Estimates from a network trained on simulations

With ML-r²SCAN, we obtain for amorphous Fe0.79Nb0.14Y0.07 (remark: a learned potential made the glass) an energy of formation of 0.1 eV/atom.
Calculations on HfU2O8 (No. 15) with ML-r²SCAN (remark: without LO-TO splitting) yield a maximum zone-center phonon frequency (no LO-TO splitting) of 827 cm-1.